Surrogate-model predictions

## tetragonal Ta2B(211) covered by antiperovskite Ti3AlN(100)
ML-r²SCAN+rVV10 results
work of separation W_sep: 4 J/m2

## I4/mcm Cr5B3(001) on R-3c NdAlO3(01-12)
ML-r²SCAN+rVV10 results
remark: this method failed a lab check: work of separation
work of separation W_sep: 2.5 J/m2

## tetragonal Bi2O2Se(101) covered by body-centered tetragonal In(110)
ML-r²SCAN+rVV10 results
remark: this method failed a lab check: work of separation
work of separation W_sep: 0.6 J/m2

## monoclinic HfS3(001) covered by hcp Os(0001)
ML-r²SCAN+rVV10 results
remark: this method failed a lab check: work of separation
work of separation W_sep: 1.5 J/m2